Estimates for ideal, clean interfaces

| Compound | Functional | Remark | Work of separation [J/m²] |
|---|---|---|---|
| P-6m2 TaN(10-10) on I4/mcm SrS2(112) | surrogate r2SCAN+rVV10 | this method failed a lab check: work of separation | 0.96 |
| K(110)/Zr-ended CaZrO3(010) stack | surrogate r2SCAN+rVV10 | this method failed a lab check: a work of adhesion's change between two substrates | 0.62 |
| TiSi2(111) [Fddd]/hexagonal Ti2AlN(0001) interface | surrogate r2SCAN+rVV10 | - | 3.89 |
| hexagonal Mo2GaC(0001)/rhombohedral B6O(01-12) interface | surrogate r2SCAN+rVV10 | this method failed a lab check: work of separation | 4.09 |